At the ML-r2SCAN+rVV10 shifted to the HSE06 gap level, Sc2Hg3Se6 (R3, No. 146) shows a n(589 nm) of 3.51.

At the ML-r2SCAN+rVV10 level, Ni3NbP3 (Pbca, No. 61) shows a maximum on-site magnetic moment of 0.259 μB.

According to ML-r²SCAN, V2RbOS2 (P4/mmm, No. 123) has a maximum spin moment within an atomic sphere of 1.71 μB.

According to ML-r2SCAN+rVV10, Al2O3(100) [C2/m] on a MgO2H2(0001) [P-3m1] substrate has an interface dipole of 1.05 eV.